These calculated values have been blurred a little, so none is exact.

Based on approximate r2SCAN, the conduction band offset ΔE_c (positive if lower in Si) for the interface of Si0.5Ge0.5 on Si(110) (remark: the alloy is an ordered stand-in) is estimated at -0.02 eV.
Question: For cubic NiSi₂(110) on top of tetragonal BaWO₄(001) (remark: this method failed a lab check: a barrier's change between two metals on one substrate), what is the Φ_Bp in approximate r2SCAN+rVV10 with HSE06 band edges? Answer: about 4.79 eV.
The approximate r2SCAN with HSE06 band edges prediction for the Φ_Bn of a MoNi₄ contact on AlGaN₂(0001) (remark: this method failed its lab check) is 2.10 eV.
For hydrogen hopping between interstitial positions in ordered crystalline IGZO (singly positive), the two-dimensional migration barrier ΔE_m in the (0 0 1) plane (upper limit) expected from approximate r2SCAN is about 0.00 eV.
Next is the hydrogen–oxygen complex (Hᵢ–Oᵢ) in monoclinic zirconium oxide, where approximate PBE0 puts the transition level ε(-1/-3) measured from the VBM at about 4.97 eV.
Entry for tungsten hopping between interstitial positions in rhombohedral yttrium oxyfluoride (doubly positive) (remark: In r2SCAN the search met a form with two or more host atoms on other elements' sites, 3.1 eV under the path's top): approximate r2SCAN migration energy in the (0 0 1) plane = about 4.2 eV.
For tetragonal MgF₂(110) covered by tetragonal AgInSe₂(101), the valence band offset ΔE_v (positive if lower in MgF₂) expected from approximate r2SCAN+rVV10 with HSE06 band edges is about 6.01 eV.
